Surrogate-model predictions

Compound & Symmetry & Case & Method & Remark & Result \\
\hline
α-Al2O3 & R-3c & Ta in place of one Al atom paired with interstitial Be & ML-predicted HSE06 & shallow levels aren't counted & (+1/0) level measured from the valence band maximum 6.04 eV \\
zinc-blende GaAs & - & complex of substitutional silicon on the arsenic sublattice and tellurium in place of one arsenic atom & ML-estimated HSE06 & - & fixed-charge binding energy (q = 0) 0.28 eV \\
monoclinic HfO2 & P21/c & one Li atom in an interstitial position next to the F_i defect & ML-estimated HSE06 & shallow levels aren't counted & location of ε(0/-2) above the valence band edge 5.68 eV \\
hexagonal La2O3 & - & complex of Cl substituting for O and a Na_i interstitial & ML-estimated HSE06 & shallow levels aren't counted & 0/-1 thermodynamic level below the CBM 0.17 eV \\
Sc2O3 & - & Nb_int(+5), bixbyite & estimated r2SCAN & - & hopping barrier for long-range diffusion 2.28 eV \\
fluorite CaF2 & - & complex of one Sc atom in place of a host Ca atom and one Ga atom in place of a host F atom at nearest-neighbour separation & ML-HSE06 & - & reaction energy gain for Ga_F(-1) + Sc_Ca(+1) → Ga_F–Sc_Ca(0) 1.66 eV \\
Si & Fd-3m & Cl interstitial, q = -1, diamond-cubic & ML-predicted r2SCAN & - & migration barrier 1.13 eV \\
β-Ga2O3 & C2/m & As_Ga-I_O pair & surrogate HSE06 & - & binding energy (positive if they attract) (between neutral defects) 0.33 eV \\
BN & F-43m & Na interstitial beside a vacancy on the B site & ML-predicted HSE06 & - & energy released by the reaction v_B(-1) + Na_i(+1) → v_B–Na_i(0) 3.26 eV \\
wurtzite AlN & - & Ba on Al's site next to Sc on Al's site & ML-estimated HSE06 & shallow levels aren't counted & ε(+1/0) referenced to the valence band edge 1.06 eV \\
α-quartz SiO2 & - & complex of the Na_i defect and an extra H atom between lattice sites at nearest-neighbour separation & surrogate HSE06 & - & binding energy (positive if they attract) (Fermi level at mid-gap) -0.71 eV \\
Hf0.5Zr0.5O2 in hafnia's polar orthorhombic form, with Hf and Zr in alternate (001) planes & - & vacancy left by a missing O atom and Ge substituting for Zr on neighbouring sites & ML-estimated HSE06 & - & binding energy of the complex formed via Ge_Zr(0) + v_O(+2) → Ge_Zr–v_O(+2) 0.94 eV \\
wurtzite GaN & - & Ca on Ga's site next to Lu on Ga's site & surrogate HSE06 & - & neutral-state association energy 0.01 eV \\
monoclinic ZrO2 & - & C-on-O substitution adjacent to S on the O sublattice & estimated HSE06 & - & charge-neutral pair binding energy 1.53 eV \\
tetragonal SrTiO3 & - & Ba on the Sr sublattice and the N_O substitutional defect side by side & ML-predicted HSE06 & - & binding energy of the pair in charge state +3 -0.08 eV \\
rutile GeO2 & - & substitutional Sb on the Ge site next to substitutional Be on the Ge site & surrogate HSE06 & - & reaction energy gain for Be_Ge(-2) + Sb_Ge(+1) → Be_Ge–Sb_Ge(-1) 1.04 eV \\